formula & space group & case & method & E$_{surf}$ [J m-2] \\
\hline
MgRh$_2$Cu(20$\bar{1}$) & C2/m & - & ML-r²SCAN & 1.72 \\
CrFe$_5$Al$_4$(102) & P4/mmm & - & ML-r²SCAN & 2.05 \\
Ag$_2$ZrO$_3$(100) & Aem2 & - & ML-r²SCAN & 0.70 \\
HfNRu$_2$(110) & Fm$\bar{3}$m & - & ML-r²SCAN & 2.03 \\
Ba3SrZr4O12 & P42/nmc & (101) surface & ML-r²SCAN & 1.28 \\
ordered inverse spinel MgIn$_2$O$_4$(210) & P4$_1$22 & - & ML-r2SCAN+U & 1.49 \\
Ag$_3$B$_2$Si$_3$P$_6$(110) & I$\bar{4}$3m & - & ML-r2SCAN+rVV10 & 1.23 \\
La8Ge5Te & I-4 & (213) surface & ML-r²SCAN & 0.91 \\
C$_{18}$Se$_2$F$_{10}$(110) & P$\bar{1}$ & - & ML-r2SCAN+D4 & 0.11 \\
Sr2NiTeO6 & Fm-3m & (111) surface & ML-r²SCAN & 1.30 \\
Mg$_3$InSn(10$\bar{1}$) & P2$_1$/m & - & ML-r²SCAN & 0.54 \\
BiCuS2 & Pnma & (011) surface & ML-r2SCAN+rVV10 & 0.52 \\
(1-13)-oriented Cs2SmP2S7 surface & P-1 & - & ML-r2SCAN+rVV10 & 0.27 \\
ordered In$_{0.2}$Al$_{0.8}$As(132) & I$\bar{4}$ & - & ML-r2SCAN+rVV10 & 0.93 \\
Mo$_2$Fe$_2$IrPt$_2$(001) & I4/mmm & - & ML-r2SCAN+rVV10 & 2.25 \\
Zn$_7$Te$_5$Se$_2$(110) & Pmn2$_1$ & - & ML-r²SCAN & 0.29 \\
GeSi11C12 & Pm & (310) surface & ML-r²SCAN & 2.89 \\
CaTi2O3 & Immm & (010) surface & ML-r²SCAN & 1.05 \\
Y$_2$HgS$_4$(101) & I$\bar{4}$m2 & - & ML-r2SCAN+rVV10 & 0.71 \\
FrCuCrTe$_3$(100) & P2$_1$/m & - & ML-r2SCAN+rVV10 & 0.33 \\
HfTaGaC(21$\bar{3}$0) & P6$_3$mc & - & ML-r²SCAN & 2.31 \\
RaCdF$_4$(110) & Cmc2$_1$ & - & ML-r²SCAN & 0.49 \\
LaMoN3 & R3c & (10-14) surface & ML-r²SCAN & 1.31 \\
CrSnO$_4$(100) & I$\bar{4}$m2 & - & ML-r²SCAN & 0.80 \\
YRuO$_3$(011) & Pnma & - & ML-r²SCAN & 1.70 \\
Bi$_8$Se$_3$(01$\bar{1}$5) & R$\bar{3}$m & - & ML-r2SCAN+rVV10 & 0.49 \\
K$_2$SiSe$_3$(113) & P$\bar{1}$ & - & ML-r²SCAN & 0.18 \\
ordered Ta$_{0.5}$Nb$_{0.5}$Co$_3$(001) & Pmm2 & - & ML-r²SCAN & 2.48 \\
Mg3MnAu12 & P4/mmm & (110) surface & ML-r²SCAN & 1.06 \\
CoAl3 & P63/mmc & (0001) surface & ML-r²SCAN & 1.45 \\
Ca$_3$AuHfTaO$_9$(0001) & P3c1 & - & ML-r²SCAN & 0.93 \\
Hf$_6$AlSi$_2$Ir$_3$Pt$_{22}$(111) & P$\bar{4}$m2 & - & ML-r²SCAN & 2.18 \\